# Approximate values from a learned model for real and hypothetical materials (not simulated directly)

compound, space group, case, theory, phonon thermal conductivity κph in grains of size 100 nm [W/(m·K)]
rhombohedral Zn3TeO6, R-3, at 300 kelvin, ML-r²SCAN+U, 2.3
orthorhombic Li2TeO4, Pbcn, at 300 kelvin, ML-r²SCAN, 2.7
tetragonal Ag2InLaS4, I-4, at 300 kelvin, ML-r²SCAN, 0.5
CaLaAl3O7, Cmm2, at 300 K, ML-r²SCAN, 1.8
monoclinic Ga11Ag3Se9S9, Cc, at 300 kelvin, ML-r²SCAN, 0.9
cubic Rb2TlAlF6, Fm-3m, at 300 kelvin, ML-r²SCAN, 0.9
tetragonal RaMg2Zr2O7, I4/mmm, at 300 kelvin, ML-r²SCAN, 3.3
monoclinic Cu2ZnGeSe2S2, C2, at 300 kelvin, ML-r²SCAN, 2.7
monoclinic LiMgN, C2/m, at 300 kelvin, ML-r²SCAN, 8
monoclinic CoGeWO6, Cm, at 300 kelvin, ML-r²SCAN+U, 6
La2YAlS6, P21/c, at 300 K, ML-r²SCAN, 1.5
Mg2ScTaO6, R3, at 300 K, ML-r²SCAN+U, 5